Calculated results with some random noise added

{"formula": "cubic Y2O3", "sg": "Ia-3", "case": "nearest-neighbor pair of Si on the Y site and Ca substituting for Y", "xc": "approximate HSE06", "binding energy for Ca_Y(-1) + Si_Y(+1) → Ca_Y–Si_Y(0) [eV]": 0.23}
{"formula": "alpha-quartz SiO2", "case": "F_O-N_O complex", "xc": "approximate HSE06", "fixed-charge binding energy (q = -2) [eV]": -0.83}
{"formula": "3C-SiC", "case": "O on C's site next to a vacancy of Si", "xc": "approximate HSE06", "remark": "v_Si(+1) can rearrange into a lower defect; v_Si can rearrange into a lower defect", "binding energy (positive if they attract) (Fermi level at the valence band's top) [eV]": 2.62}
{"formula": "zinc-blende InP", "case": "Se occupying one P site adjacent to Se substituting for P", "xc": "approximate HSE06", "binding energy, neutral complex from neutral partners [eV]": -0.33}
{"formula": "hexagonal GaN", "case": "Mn on Ga's site next to a vacancy of N", "xc": "approximate HSE06", "binding energy (positive if they attract) (Mn_Ga(+1) + v_N(+1) → Mn_Ga–v_N(+2)) [eV]": -0.19}
{"formula": "ZrSiO4", "sg": "I41/amd", "case": "La on Zr's site next to La on Zr's site", "xc": "approximate HSE06", "binding energy (positive if they attract) (between neutral defects) [eV]": 0.17}
{"formula": "β-Ga2O3", "case": "beryllium at a gallium site next to a tin atom occupying a gallium site", "xc": "approximate HSE06", "binding energy with pair and constituents neutral [eV]": 3.55}
{"formula": "zinc-blende GaAs", "case": "nearest-neighbor pair of an As vacancy and B at a Ga site", "xc": "approximate HSE06", "remark": "the host may rearrange around B_Ga–v_As(-1); B_Ga–v_As can rearrange into a lower defect; v_As can rearrange into a lower defect", "Fermi-level-dependent binding energy at the conduction band's bottom [eV]": -0.17}
{"formula": "diamond-cubic Ge", "sg": "Fd-3m", "case": "C in place of one Ge atom beside an As_Ge substitution", "xc": "approximate HSE06", "binding energy associated with As_Ge(+1) + C_Ge(0) + 2 e⁻ → As_Ge–C_Ge(-1) [eV]": 0.31}
{"formula": "monoclinic ZrO2", "case": "Zr vacancy beside Ti on the Zr site", "xc": "approximate HSE06", "remark": "the host may rearrange around Ti_Zr–v_Zr(-2); Ti_Zr–v_Zr can rearrange into a lower defect; the host may rearrange around v_Zr(-2); v_Zr can rearrange into a lower defect", "complex binding energy for total charge -2 [eV]": 0.11}
{"formula": "diamond cubic Si", "sg": "Fd-3m", "case": "interstitial F with Zn at a site normally held by Si as its nearest neighbour", "xc": "approximate HSE06", "charge-neutral pair binding energy [eV]": 2.38}
{"formula": "monoclinic HfO2", "case": "1NN complex of La occupying one Hf site with a single F atom replacing O", "xc": "approximate HSE06", "remark": "the host may rearrange around F_O–La_Hf(+2); the host may rearrange around La_Hf(+1)", "energy gain upon F_O(+1) + La_Hf(+1) → F_O–La_Hf(+2) [eV]": 0.23}